According to ML-r2SCAN with HSE06's shift, non-crystalline TaZrSiH (atomic ratio Ta:Zr:Si:H = 8:6:78:8, density 2.205 g/cm³) (remark: a learned potential made the glass; this method failed a lab check) has a refractive index (633 nm) of 3.7.